Surrogate-model predictions

| formula | theory | remark | separation work [J/m^2] |
|---|---|---|---|
| orthorhombic SrSn(001)/cubic CdF<sub>2</sub>(111) | ML-r²SCAN+rVV10 | this method failed a lab check: work of separation | 1.31 |
| cubic TiN(100)/rhombohedral LiRhO<sub>2</sub>(10-14) | ML-r²SCAN+rVV10 | this method failed a lab check: work of separation | 3.17 |
| P63/mmc Pt2Si3(10-10) on Fm-3m LaN(100) | ML-r²SCAN+rVV10 | this method failed a lab check: work of separation | 1.97 |
| Pm-3m K3OI(110) on C2/c NdNbO4(22-1) | ML-r²SCAN+rVV10 | - | 0.34 |
| hexagonal TaSi<sub>2</sub>(0001)/hexagonal Ta<sub>2</sub>GaC(0001) | ML-r²SCAN+rVV10 | - | 5.19 |
| body-centered tetragonal In(101)/hexagonal LaCu<sub>2</sub>(0001) | ML-r²SCAN+rVV10 | - | 2.05 |
| P63/mmc Lu(10-10) on P6/mmm HfB2(0001) | ML-r²SCAN+rVV10 | - | 5.55 |
| Td-WTe<sub>2</sub>(001)/γ′-Cu<sub>3</sub>Al(001) | ML-r²SCAN+rVV10 | - | 0.76 |